Surrogate-model predictions

With ML-predicted HSE06, we obtain for the beryllium-nitrogen pair (Be_Ce–N_O) in cubic CeO2 a pairing energy for Be_Ce^× + N_O^••••• ⇌ (Be_Ce-N_O)^••••• (positive = bound) of 3.42 eV.